compound & space group & case & theory & result \\
\hline
tetragonal CdMgTe$_2$ & I$\bar{4}$2d, no. 122 & - & ML-r2SCAN+rVV10 & zero-point energy correction 24 meV/atom \\
rhombohedral SnZr$_4$B$_2$N$_2$ & R3m, no. 160 & - & ML-r²SCAN & imaginary part of the dielectric constant due to interband transitions at 3 eV 13 \\
monoclinic Ag$_2$TmYTe$_4$ & P2$_1$/c, no. 14 & T/K = 300 & ML-r2SCAN+rVV10 & frequency at which the normalised accumulated lattice thermal conductivity reaches 50% 21 1/cm \\
C26H42Si2 & P-1 & - & ML-r2SCAN+rVV10 & predicted slope of E$_g$ versus the natural logarithm of volume 0.7 eV \\
hexagonal AgCuSr$_2$As$_2$ & P$\bar{6}$m2, no. 187 & - & ML-HSE06 & predicted minimum direct band gap with spin-orbit coupling 0.4 eV \\
orthorhombic In$_2$CuMg & Cmcm, no. 63 & - & ML-r²SCAN & resistivity–mean free path product along the best axis 12 ×10⁻¹⁶ Ω m² \\
Y2Al8Pb & Amm2 & - & ML-r²SCAN & density of states at the Fermi level with spin-orbit coupling 0.35 per eV per atom \\
orthorhombic GaY$_3$O$_6$ & Cmc2$_1$, no. 36 & - & ML-r²SCAN & electron Fröhlich coupling constant 1.9 \\
Sc32N3 & P2/m & - & ML-r²SCAN & predicted SOC-corrected band gap 0.0 eV \\
Y2Zr3S9 & C2221 & - & ML-DD-r2SCANH with spin-orbit coupling & DD-r²SCANH E$_g$(min. direct) − E$_g$(fundamental) 0.03 eV \\
tetragonal molybdenum diphosphide & I4/mmm, no. 139 & - & ML-r²SCAN & C44 122 GPa \\
tetragonal In$_2$AgSi & P4/mmm, no. 123 & - & ML-r²SCAN & C$_{abs}$/V of a small sphere in water (400–700 nm) 6.5 μm²/μm³ \\